At the ML-r2SCAN with HSE06 band edges level, the V_La defect in LaNb2O4 (space group Pbcm) (at the chemical potential limit most favorable to the defect) (remark: further charges may be stable) shows a formation energy with Fermi level in mid gap of 0.43 eV.
According to ML-r2SCAN with HSE06 band edges, the V_Ti defect in double perovskite lanthanum zinc titanate (at the chemical potential limit most favorable to the defect) (remark: further charges may be stable) has a formation energy with Fermi level in mid gap of 1.32 eV.
According to ML-HSE06 hybrid DFT, the YZn3As3 (110) surface (space group Ama2) (from the bulk band edges) has an ionization energy of 4.62 eV.
At the ML-r2SCAN meta-GGA level, the LiY2OF5 (001) surface (space group I-4m2) shows an ionization energy of 6.40 eV.
At the ML-r2SCAN+rVV10 level, glassy IGTO (In:Sn:Ga = 44:30:26) (remark: a learned potential made the glass) shows a formation energy of -1.82 eV/atom.
According to ML-r2SCAN meta-GGA, the (151) surface of V5Ta2B13 (space group Cmcm) has a work function of 4.49 eV.
According to ML-r2SCAN+rVV10, HfS2 monolayer on a Tl (10-10) electrode has a unrelaxed work of separation of 0.50 J/m².
At the ML-r2SCAN meta-GGA level, the ZnAl3O5 (0001) surface (space group R-3m) shows a work function of 4.27 eV.
At the ML model of a learned potential level, glassy Sc-doped SiO2 (16 cation % Sc) shows a density of 2.34 g/cm³.
According to ML-r2SCAN+rVV10, Rb2Rh2NpSe6 (space group C2/m) has a hole mass of 4.9 m_e.
At the ML-r2SCAN meta-GGA level, the V_S[0] defect in Bi3NbS7 (space group C2221) (sulfur-rich environment) shows a formation energy of 0.94 eV.
At the ML-r2SCAN meta-GGA level, La2Rh3ZnIn2 (space group P3m1) shows a plasma frequency of 3.72 eV.
According to ML-r2SCAN meta-GGA, the Cu2Ir (010) surface (space group Cmcm) has an adsorption energy of S by r2SCAN of -1.71 eV.
According to ML-r2SCAN meta-GGA, RbCaFeCu3O3F6 (space group R3) has a shear modulus of 35.6 GPa.
At the ML-r2SCAN+rVV10 with HSE06 band edges level, P4/nmm ZrS(001) on P-1 HfZrO4(110) [baddeleyite (110)] (remark: this method failed a lab check) shows an electron barrier of 1.15 eV.
According to ML-r2SCAN+rVV10, the Li2ZnSnTe2Se2 (31-1) surface (space group C2) has a surface energy of 0.49 J/m2.